Surrogate-model predictions

LuPd (100) on top of Ti5Si4 (001) by ML-predicted r²SCAN+rVV10 → separation work 3.27 J m-2